ML estimates (not first-principles results):

We ran ML-r2SCAN on a dilute solid solution of phosphorus in body-centered tetragonal indium and found that its heat of solution from its element is 0.86 eV.
We ran ML-r2SCAN+rVV10 on amorphous Zr<sub>25</sub>As<sub>15</sub>Te<sub>60</sub> (remark: a learned potential made the glass) and found that its density is 5.44 g/cm³.
When Sc<sub>17</sub>Al<sub>3</sub>CoRu<sub>18</sub> in P1, #1 is calculated with ML-r2SCAN, the estimated band gap is 0.00 eV.
When CuZn(110) bonded to aluminium diboride-structured magnesium diboride (10−11) is calculated with ML-r2SCAN+rVV10 (remark: this method failed a lab check), the work of separation is 2.47 J/m².
When C<sub>12</sub>H<sub>12</sub>CdCl<sub>2</sub>N<sub>2</sub>O<sub>2</sub> in P-1, #2 is calculated with ML-r2SCAN+rVV10, the mean electron effective mass is 6.4 m_e.
When I on Se's site in Bi2TeSe2 in R-3m is calculated with ML-HSE06 (remark: further charges may be stable), the transition level above valence band (+1/0) is 1.06 eV.
We ran ML-r2SCAN on amorphous Si<sub>0.85</sub>W<sub>0.15</sub>O<sub>0.531</sub>N<sub>1.079</sub> (remark: a learned potential made the glass) and found that its static dielectric constant is 8.7.
When Rh(111) on KCl(001) (rock salt structure) is calculated with ML-r2SCAN+rVV10 with HSE06 band edges, the electron barrier is 2.91 eV.
We ran ML-r2SCAN on a dilute solid solution of indium in Al (aluminum) in Im-3m, #229 and found that its heat of solution from its element is 0.83 eV.
We ran ML-r2SCAN+rVV10 on FrCdNi<sub>2</sub> (114) in I4/mmm, #139 and found that its work function is 2.50 eV.
When the interface of Hg<sub>0.3125</sub>Zn<sub>0.6875</sub>Se<sub>0.875</sub>Te<sub>0.125</sub> with Zn<sub>0.125</sub>Mg<sub>0.875</sub>Se grown on GaSb(001) is calculated with ML-HSE06+SOC (remark: this method failed a lab check), the hole barrier from the first layer into the second is 1.06 eV.
We ran ML-r2SCAN+rVV10 with HSE06 band edges on V(110) on SiO2(0001) (quartz structure) and found that its electron barrier is 2.17 eV.
We ran ML-r2SCAN+rVV10 on AlGaAs<sub>2</sub>(001) (P-4m2) [zincblende (100)]/molybdenum disulfide (0001) (R3m) (remark: this method failed a lab check) and found that its work of separation is 0.35 J/m².
When C<sub>12</sub>H<sub>14</sub>N<sub>2</sub>O<sub>2</sub>S<sub>2</sub> in P-1, #2 is calculated with ML-r2SCAN+rVV10, the hole mass is 6.0 m_e.
We ran ML-r2SCAN+rVV10 with HSE06 band edges on ScAlCO(01-12) (R-3m) contacted by titanium nitride (100) (Fm-3m) (remark: this method failed a lab check) and found that its electron barrier is 0.43 eV.
When K<sub>5</sub>AgSb<sub>2</sub> (0001) in R-3m, #166 is calculated with ML-r2SCAN, the ionization energy is 2.41 eV.
When a V<sub>O</sub><sup>0</sup> center in MgInGaO<sub>4</sub> in Pnma, #62 (O-rich) is calculated with ML-r2SCAN, the formation energy is 4.78 eV.
When Sc<sub>3</sub>Se<sub>3</sub>S (101) in P2<sub>1</sub>/m, #11 is calculated with ML-r2SCAN+rVV10, the surface energy is 0.66 J/m2.
We ran ML-r2SCAN on Mg<sub>4</sub>TeSe<sub>3</sub> in P-43m, #215 (temperature: 300) and found that its mean lattice thermal conductivity with one isotope of each element at 300 K by the Boltzmann equation in r2SCAN is 14.9 W/(m K).
When the interface of Al<sub>0.9375</sub>Ga<sub>0.0625</sub>As with In<sub>0.3125</sub>Ga<sub>0.6875</sub>As<sub>0.6875</sub>P<sub>0.3125</sub> grown on GaAs(001) is calculated with ML-HSE06+SOC (remark: this method failed a lab check), the hole barrier from the first layer into the second is -0.49 eV.
When Hf<sub>3</sub>Se<sub>4</sub> in I4<sub>1</sub>32, #214 is calculated with ML-r2SCAN+rVV10, the formation energy is -1.36 eV/atom.
When In0.375Ga0.625As/In0.3125Ga0.6875As0.0625P0.9375 on Al0.1875Ga0.8125P(001) is calculated with ML-HSE06+SOC (remark: this method failed a lab check), the hole barrier from the first layer into the second is 0.65 eV.
We ran ML-r2SCAN on the (041) surface of Ir6Ge2Sb in Cmmm and found that its surface energy is 1.48 J/m2.
We ran ML-r2SCAN+U and PBEsol+U on GeO (germanium(II) oxide) in P2<sub>1</sub>2<sub>1</sub>2<sub>1</sub>, #19 and found that its static dielectric constant is 14.4.
When KPd<sub>2</sub>F<sub>6</sub> in C2/m, #12 is calculated with ML-r2SCAN, the mean electron effective mass is 6.3 m_e.
When Li<sub>3</sub>AlCdTe<sub>4</sub> (010) in C222, #21 is calculated with ML-r2SCAN+rVV10, the ionization energy is 5.54 eV.
We ran ML-r2SCAN on Sr<sub>3</sub>Be<sub>2</sub>Na<sub>2</sub>P<sub>4</sub> in P-3m1, #164 and found that its static dielectric constant is 14.0.
When the interface of aluminum nitride with In<sub>0.0625</sub>Al<sub>0.3125</sub>Ga<sub>0.625</sub>N grown on ZnO(0001) is calculated with ML-HSE06+SOC (remark: this method failed a lab check), the electron barrier from the first layer into the second is -1.14 eV.
We ran an ML model of the study of adsorption in HSE06 (starting from r2SCAN's structures) on Ag<sub>7</sub>SnTe<sub>6</sub> (100) in Ccc2, #37 and found that its adsorption energy of H by HSE06 is 0.07 eV.
We ran ML-r2SCAN on Sr<sub>4</sub>Zr<sub>7</sub>TaIr<sub>3</sub>C<sub>13</sub> in Pmmm, #47 and found that its phonon-limited resistivity at 300 K is 52 μΩ cm.
We ran ML-r2SCAN on the (101) surface of AgAu2Ge2 in P4/nmm and found that its work function is 4.59 eV.
We ran ML-r2SCAN on FeAg<sub>3</sub> (11-20) in P6<sub>3</sub>/mmc, #194 and found that its work function is 4.29 eV.